# Output of a DFT surrogate for real and hypothetical materials

When Mn₂Be₃Zn₃Se₈ (Pmn2₁, No. 31) is calculated with ML-r2SCAN+rVV10, the Debye temperature of the mean phonon frequency is 406 K.
We ran ML-r2SCAN+rVV10 on CdSe (P42/mnm) and found that its Debye temperature of the mean phonon frequency is 232 K.
We ran ML-r2SCAN+U on NiScSeO₆ (P1̄, No. 2) and found that its Debye temperature of the mean phonon frequency is 790 K.
We ran ML-r2SCAN+U on CdSO4 (Pnma) and found that its Debye temperature of the mean phonon frequency is 902 K.
When CdSnSb2 (I-42d) is calculated with ML-r2SCAN+rVV10, the Debye temperature of the mean phonon frequency is 220 K.
We ran ML-DFT (r2SCAN) on Rb₃InSb₂ (Ibam, No. 72) and found that its Debye temperature of the mean phonon frequency is 150 K.
We ran ML-DFT (r2SCAN) on K₄As₃IrPt₂O₁₂ (P2₁/c, No. 14) and found that its Debye temperature of the mean phonon frequency is 655 K.
When AlNiIn (F4̄3m, No. 216) is calculated with ML-DFT (r2SCAN), the Debye temperature of the mean phonon frequency is 350 K.
We ran ML-DFT (r2SCAN) on MgGe (P3̄m1, No. 164) and found that its Debye temperature of the mean phonon frequency is 326 K.
When ZrCu₄Ni₃ (I4̄c2, No. 120) is calculated with ML-DFT (r2SCAN), the Debye temperature of the mean phonon frequency is 336 K.
We ran ML-r2SCAN+U on Y5Mo2O12 (Pmn21) and found that its Debye temperature of the mean phonon frequency is 660 K.
We ran ML-r2SCAN+U on Mn₂GaV₃O₈ (R3̄, No. 148) and found that its Debye temperature of the mean phonon frequency is 705 K.